melt-quenched amorphous P2O5/B2O3-doped HfO2 (5.4 mol% P2O5 and 2.7 mol% B2O3) was studied in ML-r2SCAN+rVV10 (remark: a learned potential made the glass), where its elastic modulus equals 131 GPa.

Within ML-r2SCAN+rVV10, tetragonal YTiSi (space group P4/nmm) is found to have a predicted E_gap of 0.00 eV.